Crystal; Symmetry; System; Method; Remark; Result
AlO4Sb; #65; -; ML-r2SCAN, quasi-harmonic to first order; -; r2SCAN-calculated average linear thermal expansivity at T = 300 K 5 ppm/°C
GaP; #205; (100) facet; ML-DFT (r2SCAN); -; ionization energy 5.2 eV
Cu9La2Sc6Zr; #123; -; ML-DFT (r2SCAN); -; elastic shear modulus 36 GPa
stack of two VOBr2 monolayers; -; -; ML-r2SCAN+rVV10; this method failed a lab check; work of separation 0.24 J m-2
SnTe4Y2; #119; -; ML-hybrid DFT (HSE06); -; predicted electronic band gap 0.6 eV
KSe3Te4; #123; -; ML-DFT (r2SCAN); -; ρ(300 K) 46 μΩ-cm
Sr2Co(GaO3)2; C2/m; (11-2) surface, from the bulk band edges; ML-hybrid DFT (HSE06); -; ionization energy 5.3 eV
melt-quenched amorphous In0.42Zn0.31Si0.27O1.48; -; -; ML-r2SCAN+rVV10; a learned potential made the glass; elastic modulus 92 GPa
Ta3V; #225; (331) facet; ML-DFT (r2SCAN); -; work function Φ 4.3 eV
melt-quenched amorphous S0.68Te0.18As0.09Si0.05; -; -; ML-r2SCAN+D3; a learned potential made the glass; formation energy E_f 0.0 eV per atom
C10NaSc18Tl6; #1; -; ML-r2SCAN+rVV10; -; K0 86 GPa
Zr; #191; dilute Co solute; ML-DFT (r2SCAN); -; solution energy E_sol (elemental solute reference) 0.9 eV